A fitted model's guesses for possibly hypothetical materials (not first-principles results)

With ML-r2SCAN, quasi-harmonic to first order, we obtain for Mg<sub>2</sub>Ag<sub>2</sub>Zn [C2/m] a mean linear thermal expansion at 300 K by r2SCAN of 21.2 10⁻⁶/K.
With ML-r2SCAN, quasi-harmonic to first order, we obtain for HfGe<sub>2</sub> [Fddd] a mean linear thermal expansion at 300 K by r2SCAN of 11.2 10⁻⁶/K.
With ML-r2SCAN, quasi-harmonic to first order, we obtain for Co2MnIn [I41/acd] a mean linear thermal expansion at 300 K by r2SCAN of 14.5 10⁻⁶/K.
With ML-r2SCAN, quasi-harmonic to first order, we obtain for NaZn<sub>2</sub>AlO<sub>4</sub> [Pmn2<sub>1</sub>] a mean linear thermal expansion at 300 K by r2SCAN of 6.2 10⁻⁶/K.
With ML-r2SCAN, quasi-harmonic to first order, we obtain for WB<sub>2</sub>C<sub>16</sub> [Cm] a mean linear thermal expansion at 300 K by r2SCAN of 2.4 10⁻⁶/K.
With ML-r2SCAN, quasi-harmonic to first order, we obtain for Ho<sub>3</sub>Zr<sub>2</sub>InSe<sub>2</sub>O<sub>8</sub> [Pbcm] a mean linear thermal expansion at 300 K by r2SCAN of 8.7 10⁻⁶/K.
Calculations on Ra<sub>2</sub>TaB<sub>2</sub>N<sub>5</sub> [I4/m] with ML-DFT (r2SCAN) yield a mean linear thermal expansion at 300 K of 8.4 ppm/K.
With ML-r2SCAN, quasi-harmonic to first order, we obtain for La<sub>2</sub>MoO<sub>6</sub> [Pmn2<sub>1</sub>] a mean linear thermal expansion at 300 K by r2SCAN of 9.3 10⁻⁶/K.
Calculations on TaAl14Co2NiAg2 [R-3m] with ML-r2SCAN, quasi-harmonic to first order yield a mean linear thermal expansion at 300 K by r2SCAN of 10.4 10⁻⁶/K.
Calculations on YCoP [P6<sub>3</sub>/mmc] with ML-r2SCAN, quasi-harmonic to first order yield a mean linear thermal expansion at 300 K by r2SCAN of 9.8 10⁻⁶/K.
With ML-r2SCAN, quasi-harmonic to first order, we obtain for KBaYMoO<sub>6</sub> [F-43m] a mean linear thermal expansion at 300 K by r2SCAN of 9.4 10⁻⁶/K.
Calculations on Yb4Bi2O9 [P-3c1] with ML-DFT (r2SCAN) yield a mean linear thermal expansion at 300 K of 7.2 ppm/K.
With ML-r2SCAN, quasi-harmonic to first order, we obtain for Y<sub>2</sub>ScN<sub>3</sub> [I4/mmm] a mean linear thermal expansion at 300 K by r2SCAN of 9.9 10⁻⁶/K.
With ML-DFT (r2SCAN), we obtain for Be<sub>17</sub>Hg<sub>8</sub>Se<sub>22</sub>S<sub>3</sub> [I4mm] a mean linear thermal expansion at 300 K of 7.6 ppm/K.
Calculations on Sc2Ni2In [P4/mbm] with ML-r2SCAN, quasi-harmonic to first order yield a mean linear thermal expansion at 300 K by r2SCAN of 12.7 10⁻⁶/K.
With ML-r2SCAN, quasi-harmonic to first order, we obtain for Hf15Ge16Bi [Cmmm] a mean linear thermal expansion at 300 K by r2SCAN of 9.9 10⁻⁶/K.
With ML-r2SCAN, quasi-harmonic to first order, we obtain for C<sub>16</sub>H<sub>28</sub>MnN<sub>10</sub>O<sub>10</sub> [P-1] a mean linear thermal expansion at 300 K by r2SCAN of 18.6 10⁻⁶/K.
With ML-r2SCAN, quasi-harmonic to first order, we obtain for Zr<sub>4</sub>GeC<sub>3</sub> [P6<sub>3</sub>/mmc] a mean linear thermal expansion at 300 K by r2SCAN of 6.6 10⁻⁶/K.
Calculations on Y<sub>2</sub>Ni<sub>2</sub>GeW<sub>2</sub>O<sub>12</sub> [C2] with ML-r2SCAN, quasi-harmonic to first order yield a mean linear thermal expansion at 300 K by r2SCAN of 7.4 10⁻⁶/K.
With ML-r2SCAN, quasi-harmonic to first order, we obtain for HfRhIr [P6<sub>3</sub>/mmc] a mean linear thermal expansion at 300 K by r2SCAN of 8.1 10⁻⁶/K.
With ML-DFT (r2SCAN), we obtain for Ca<sub>2</sub>Be<sub>3</sub>Zn<sub>3</sub>S<sub>8</sub> [Pbcn] a mean linear thermal expansion at 300 K of 10.2 ppm/K.
Calculations on Ti<sub>23</sub>S<sub>6</sub> [Fm-3m] with ML-DFT (r2SCAN) yield a mean linear thermal expansion at 300 K of 9.0 ppm/K.
With ML-r2SCAN, quasi-harmonic to first order, we obtain for SiOS [C2/m] a mean linear thermal expansion at 300 K by r2SCAN of 17.0 10⁻⁶/K.
With ML-r2SCAN, quasi-harmonic to first order, we obtain for BaAu<sub>2</sub>Te<sub>2</sub> [I4<sub>1</sub>/amd] a mean linear thermal expansion at 300 K by r2SCAN of 11.7 10⁻⁶/K.